Surrogate-model predictions

Calculations on a defect pair of a Li interstitial and a W-for-Hf substitution in baddeleyite-type HfO2 with ML-estimated HSE06 yield an E_bind for Fermi level in the middle of the gap (> 0 is attractive) of -0.05 eV.
With ML-HSE06, we obtain for a defect pair of a Nb-for-Mo substitution and a Br-for-S substitution in 2H-MoS2 an E_bind for Br(S)⁺¹ + Nb(Mo)⁻¹ → (Br(S)-Nb(Mo))⁰ (> 0 is attractive) of 0.55 eV.
Calculations on a defect pair of a Cl interstitial and a Sn-for-Zn substitution in sphalerite SeZn with estimated HSE06 yield an E_bind for Fermi level in the middle of the gap (> 0 is attractive) of 1.01 eV.
Calculations on Li on Ga's site next to Se on N's site in wurtzite GaN in P63mc with surrogate HSE06 yield an E_bind for Li(Ga)⁻¹ + Se(N)⁺¹ → (Li(Ga)-Se(N))⁰ (> 0 is attractive) of 1.43 eV.
Calculations on a defect pair of a Ti vacancy and a Re-for-Ti substitution in anatase (O2Ti) with ML-estimated HSE06 yield an E_bind for Re(Ti)⁺³ + V(Ti)⁻⁴ → (Re(Ti)-V(Ti))⁻¹ (> 0 is attractive) of 1.72 eV.
With estimated HSE06, we obtain for a defect pair of a Zr-for-Ga substitution and a Nb-for-In substitution in GaInO4Zn in P2/m, #10 (ordered alloy structure) an E_bind for Fermi level at the valence band maximum (> 0 is attractive) of -0.34 eV.
With estimated HSE06, we obtain for a defect pair of a Ni interstitial and a Li interstitial in 2H-Se2W an E_bind for Li(i)⁺¹ + Ni(i)⁺¹ → (Li(i)-Ni(i))⁺² (> 0 is attractive) of -0.48 eV.
Calculations on Te on C's site next to interstitial Cu in 4H-SiC in P63mc with ML-estimated HSE06 yield an E_bind for Te(C)⁰ + Cu(i)⁰ → (Te(C)-Cu(i))⁰ (> 0 is attractive) of 0.84 eV.
With ML-HSE06, we obtain for Al on In's site next to Ge on Ga's site in CuAu-I ordered InGaAs2 in P-4m2 (an ordered alloy) an E_bind for Fermi level at the valence band maximum (> 0 is attractive) of -0.04 eV.
Calculations on a defect pair of a Se-for-O substitution and a C-for-Zr substitution in monoclinic O2Zr in P21/c, #14 with ML-HSE06 yield an E_bind for C(Zr)⁺² + Se(O)⁺⁴ → (C(Zr)-Se(O))⁺⁶ (> 0 is attractive) of 2.57 eV.
Calculations on a defect pair of a Sr-for-Si substitution and a Ga-for-Si substitution in α-quartz O2Si with ML-estimated HSE06 yield an E_bind for neutral pair from neutral constituents (> 0 is attractive) of 1.95 eV.
Calculations on a defect pair of a Li-for-Zr substitution and a Cu-for-Zr substitution in HfO4Zr in Pc, #7 (ordered alloy structure) with ML-estimated HSE06 yield an E_bind for Cu(Zr)⁻¹ + Li(Zr)⁰ → (Cu(Zr)-Li(Zr))⁻¹ (> 0 is attractive) of 1.31 eV.
With estimated HSE06, we obtain for Cl on O's site next to interstitial Be in rutile SnO2 in P42/mnm an E_bind for Cl(O)⁺¹ + Be(i)⁺² + 2 e⁻ → (Cl(O)-Be(i))⁺¹ (> 0 is attractive) of -0.41 eV.
Calculations on a defect pair of a Lu-for-Ti substitution and an Al-for-Ti substitution in tetragonal O3SrTi in I4/mcm, #140 with surrogate HSE06 yield an E_bind for Fermi level at the conduction band minimum (> 0 is attractive) of -0.12 eV.
Calculations on a defect pair of a N interstitial and a S substitutional in alpha-Ge with ML-estimated HSE06 yield an E_bind for neutral pair from neutral constituents (> 0 is attractive) of 1.42 eV.
Calculations on a defect pair of an Y-for-Ga substitution and a W-for-Ga substitution in 3C-GaP with surrogate HSE06 yield an E_bind for W(Ga)⁺² + Y(Ga)⁰ → (W(Ga)-Y(Ga))⁺² (> 0 is attractive) of 0.1 eV.
With ML-predicted HSE06, we obtain for a defect pair of a vanadium interstitial and a W-for-B substitution in cubic AsB an E_bind for Fermi level at the valence band maximum (> 0 is attractive) of -0.71 eV.
Calculations on a defect pair of a Zr-for-Sn substitution and a Si-for-Sn substitution in α-OSn with ML-estimated HSE06 yield an E_bind for Si(Sn)⁰ + Zr(Sn)⁰ → (Si(Sn)-Zr(Sn))⁰ (> 0 is attractive) of 0.09 eV.
Calculations on a defect pair of a P-for-Ga substitution and a C-for-Ga substitution in zinc-blende AsGa in F-43m, #216 with ML-estimated HSE06 yield an E_bind for C(Ga)⁺¹ + P(Ga)⁰ → (C(Ga)-P(Ga))⁺¹ (> 0 is attractive) of 0.64 eV.
With ML-predicted HSE06, we obtain for a defect pair of an Y-for-B substitution and an O-for-N substitution in hexagonal BN an E_bind for Fermi level in the middle of the gap (> 0 is attractive) of 1.97 eV.
Calculations on Ge on Cu's site next to Zr on Cu's site in Cu2O in Pn-3m with ML-estimated HSE06 yield an E_bind for Fermi level in the middle of the gap (> 0 is attractive) of -0.25 eV.
With surrogate HSE06, we obtain for interstitial Cl next to interstitial Ni in alpha-Al2O3 in R-3c an E_bind for Cl(i)⁺¹ + Ni(i)⁺¹ → (Cl(i)-Ni(i))⁺² (> 0 is attractive) of 0.33 eV.
Calculations on a defect pair of a Hf-for-Al substitution and a Ba-for-Al substitution in wurtzite AlN in P63mc, #186 with ML-predicted HSE06 yield an E_bind for Fermi level at the conduction band minimum (> 0 is attractive) of 0.21 eV.
Calculations on a defect pair of an O vacancy and a Ta-for-Be substitution in bromellite (BeO) with surrogate HSE06 yield an E_bind for Ta(Be)⁰ + V(O)⁰ → (Ta(Be)-V(O))⁰ (> 0 is attractive) of 3.47 eV.
With estimated HSE06, we obtain for a defect pair of a Cu interstitial and a Te-for-O substitution in zincite (OZn) an E_bind for neutral pair from neutral constituents (> 0 is attractive) of 0.33 eV.
With ML-estimated HSE06, we obtain for a defect pair of a Sr-for-In substitution and a Sc-for-In substitution in bixbyite In2O3 in Ia-3, #206 an E_bind for Sc(In)⁰ + Sr(In)⁺¹ → (Sc(In)-Sr(In))⁺¹ (> 0 is attractive) of 0.47 eV.
With surrogate HSE06, we obtain for Cd on Hf's site next to Ga on Si's site in HfSiO4 in I41/amd an E_bind for Fermi level at the valence band maximum (> 0 is attractive) of 0.4 eV.
Calculations on a defect pair of a Si-for-Ga substitution and a Lu-for-Ga substitution in monoclinic Ga2O3 with ML-HSE06 yield an E_bind for Fermi level in the middle of the gap (> 0 is attractive) of 0.08 eV.
Calculations on Si on Ca's site next to a vacancy of F in CaF2 in Fm-3m with ML-estimated HSE06 yield an E_bind for Si(Ca)⁰ + V(F)⁺¹ → (Si(Ca)-V(F))⁺¹ (> 0 is attractive) of 0.78 eV.
With surrogate HSE06, we obtain for a defect pair of a Fe interstitial and a Te substitutional in diamond cubic Si an E_bind for neutral pair from neutral constituents (> 0 is attractive) of 0.43 eV.
Calculations on a defect pair of a P-for-O substitution and a Be-for-Al substitution in rhombohedral AlLaO3 with ML-HSE06 yield an E_bind for Be(Al)⁻¹ + P(O)⁺¹ → (Be(Al)-P(O))⁰ (> 0 is attractive) of 0.98 eV.
Calculations on a defect pair of a Sc-for-Si substitution and an Al-for-Si substitution in beta-N4Si3 with ML-estimated HSE06 yield an E_bind for neutral pair from neutral constituents (> 0 is attractive) of 0.38 eV.